{"compound": "Si0.38Al0.34Y0.28O1.69 glass", "method": "ML-r²SCAN", "remark": "a learned potential made the glass", "static dielectric constant ε_0": 9.0}
{"compound": "orthorhombic Ca2Cl2O", "space_group": "Pnnm, orthorhombic", "system": "(010)-oriented surface", "method": "ML-r²SCAN", "γ_surf [J m⁻²]": 0.37}
{"compound": "MoIr3/AlGaAs2(110) Schottky contact", "method": "ML-r²SCAN", "interfacial energy γ [J m⁻²]": 1.21}
{"compound": "trigonal Cu2EuSe4Si", "space_group": "P3221, trigonal", "system": "(11-20)-oriented surface", "method": "ML-r²SCAN", "γ_surf [J m⁻²]": 0.43}
{"compound": "tetragonal AuB2PdY", "space_group": "I-4m2, tetragonal", "method": "ML-r²SCAN", "Drude plasma frequency [eV]": 5.42}
{"compound": "Na2Hf6GeB3C3", "space_group": "P2/m", "method": "ML-vdW-DF3-opt2", "formation energy from the elements [eV/atom]": -0.66}
{"compound": "tetragonal AuPdSn2Sr", "space_group": "P4/nmm, tetragonal", "method": "ML-r²SCAN", "shear modulus μ [GPa]": 21.4}
{"compound": "orthorhombic NiSeSn", "space_group": "Pmc21, orthorhombic", "method": "ML-r2SCAN+rVV10", "formation energy from the elements [eV/atom]": -0.34}
{"compound": "amorphous Be0.7Zr0.3O1.3 on monolayer WS2", "method": "ML-r2SCAN with hybrid band edges", "remark": "a learned potential made the glass; this method failed a lab check", "electron barrier from WS2 into Be0.7Zr0.3O1.3 [eV]": 2.39}
{"compound": "PtSi9C10", "space_group": "P3m1", "system": "(11-20) surface", "method": "ML-r²SCAN", "ionization potential (IP) [eV]": 5.35}
{"compound": "Cd(0001) on top of LiF(110)", "method": "ML-r2SCAN+rVV10", "remark": "this method failed a lab check", "ideal work of separation (W_sep) [J m⁻²]": 0.37}
{"compound": "Sc4Co3P4", "space_group": "P6/mmm", "system": "(10-11) surface", "method": "ML-r²SCAN", "γ_surf [J m⁻²]": 1.66}
{"compound": "tetragonal GeMg2O4", "space_group": "P4122, tetragonal", "system": "diffusion of interstitial Mg, ion charge: 2, path: the easiest", "method": "ML-HSE06 on a learned potential's paths", "migration energy barrier [eV]": 0.34}
{"compound": "NbAl3 on Si(110)", "method": "ML-r2SCAN with HSE06 band edges", "remark": "this method failed a lab check", "n-type Schottky barrier height [eV]": 0.43}
{"compound": "MnGa2CoP2", "space_group": "Pmc21", "method": "ML-r²SCAN", "Drude plasma frequency [eV]": 1.64}
{"compound": "Co8Mo3Pd9Au16", "space_group": "Cmmm", "method": "ML-r²SCAN", "estimated energy gap [eV]": 0.00}